Task: estimate the ML-r2SCAN+rVV10 result for In2GeTe4 (P6_3/mmc).
Answer: plasma frequency 0.79 eV